Approximate values from a learned model for possibly hypothetical materials (not simulated directly).

Calculations on NbPt₉In₂ in Pbcm, No. 57 with ML-DFT (r2SCAN) yield a states at the Fermi level of 0.471 per eV per atom.

With ML-DFT (r2SCAN), we obtain for Ta₃Cd₅Si₂Bi₂P in Fmm2, No. 42 a states at the Fermi level of 0.327 per eV per atom.

Calculations on MgCa₆Sr₅ in Cmmm, No. 65 with ML-DFT (r2SCAN) yield a states at the Fermi level of 1.11 per eV per atom.

With ML-DFT (r2SCAN), we obtain for LaTi₂CuAu₄ in R3̄m, No. 166 a states at the Fermi level of 0.589 per eV per atom.